# Machine-learning estimates for possibly hypothetical materials

Crystal  Symmetry  Case  Method  Remark  (+/0) charge transition level above the VBM [eV]
orthorhombic Rb18CaCCl12O6  Pnma, no. 62  F substitutional on O  ML-r2SCAN with HSE06 band edges  further charges may be stable  2.50
monoclinic TlOsBr6  C2/c, no. 15  Nd substitutional on Os  ML-HSE06  further charges may be stable; 4f levels left out  0.41
monoclinic Ca2Ge3O8  C2/m, no. 12  Sr substitutional on Ca  ML-HSE06  further charges may be stable  0.85
cubic Ba2GaNbO6  Fm-3m, no. 225  Cl substitutional on O  ML-r2SCAN with HSE06 band edges  further charges may be stable  3.99
tetragonal ordered AlGe0.5Si0.5P2  I-4, no. 82  missing Ge atom  ML-HSE06  further charges may be stable  0.49
orthorhombic ZnInGaO4  Cmcm, no. 63  N substitutional on O  ML-DD-RSH-CAM  further charges may be stable  0.71
rhombohedral GaGe2As  R3m, no. 160  Si substitutional on Ga  ML-r2SCAN with HSE06 band edges  further charges may be stable  0.78
Ag2Ga2SeS3  C2  Cr on Ga's site  ML-r2SCAN with HSE06 band edges  further charges may be stable  0.62
BeS  F-43m  interstitial Be  ML-HSE06  further charges may be stable  3.32
Hg5TeS4  I-4m2  Te on Hg's site  ML-HSE06  further charges may be stable  0.13
rhombohedral MgB9N  R-3m, no. 166  Si substitutional on N  ML-r2SCAN with HSE06 band edges  further charges may be stable  1.13
AgYTeSe  Cc  Y on Ag's site  ML-HSE06  further charges may be stable  1.46
monoclinic ordered CuGaTe1.5S0.5  C2, no. 5  Si substitutional on Ga  ML-DD-RSH-CAM  further charges may be stable  1.50
Sr2Si9Ge2  Pnma  Ge vacancy  ML-DD-RSH-CAM  further charges may be stable  0.25
cubic Ca6HfO8  Fm-3m, no. 225  Co substitutional on Ca  ML-HSE06  further charges may be stable  1.67
orthorhombic Mg2InPN4  Pmn21, no. 31  Sn substitutional on In  ML-r2SCAN with HSE06 band edges  further charges may be stable  2.95
Cu2ZnSnS4  I-42m  Y on Zn's site  ML-DD-RSH-CAM  further charges may be stable  1.63
hexagonal Cu3Sc2GaO6  P6322, no. 182  missing Ga atom  ML-HSE06  further charges may be stable  0.18
triclinic Si6PtN10  P-1, no. 2  Si antisite on the N site  ML-HSE06  further charges may be stable  1.55
monoclinic KHfS2F  P21/m, no. 11  Cl substitutional on S  ML-r2SCAN with HSE06 band edges  further charges may be stable  2.68
monoclinic GeSeS  P21/c, no. 14  F substitutional on S  ML-HSE06  further charges may be stable  1.34
tetragonal ZnAl2GeN4  I-42m, no. 121  Si substitutional on Al  ML-r2SCAN with HSE06 band edges  further charges may be stable  4.20
tetragonal Mo3WS3O9  P42nm, no. 102  interstitial O  ML-r2SCAN with HSE06 band edges  further charges may be stable  0.68
orthorhombic Ga2BiAs3O12  Cmcm, no. 63  interstitial As  ML-HSE06  further charges may be stable  3.74